Formula, Theory, Result
tetragonal LaCuOSe (100) on top of rhombohedral ZnSnO3 (11-20), ML-r2SCAN+rVV10 with HSE06 band edges, valence band step from ZnSnO3 to LaCuOSe 2.84 eV
cubic RbCl (100) on top of tetragonal Sr4As2O (001), ML-r2SCAN+rVV10 with HSE06 band edges, valence band step from Sr4As2O to RbCl -4.26 eV
Fm-3m NaBr(100) on Pnnm In4Te3(010), ML-r2SCAN+rVV10 with HSE06 band edges, valence band step from In4Te3 to NaBr -2.75 eV
tetragonal GeO2 (110) on top of trigonal La2O3 (0001), ML-r2SCAN+rVV10 with HSE06 band edges, valence band step from La2O3 to GeO2 -1.32 eV
"cubic MnSe (100) on top of cubic Si (111), lattice match 3", ML-r2SCAN+rVV10 with HSE06 band edges, valence band step from Si to MnSe -0.71 eV
C2/c Ba2ZnO3(001) on Fd-3m ZnGa2O4(110), ML-r2SCAN+rVV10 with HSE06 band edges, valence band step from ZnGa2O4 to Ba2ZnO3 1.16 eV
cubic Li2Te (111) on top of trirutile MgSb2O6 (100), ML-r2SCAN+rVV10 with HSE06 band edges, valence band step from MgSb2O6 to Li2Te 3.07 eV
hexagonal LaSeF (10-10) on top of rhombohedral Bi2Se3 (0001), ML-r2SCAN+rVV10 with HSE06 band edges, valence band step from Bi2Se3 to LaSeF 0.36 eV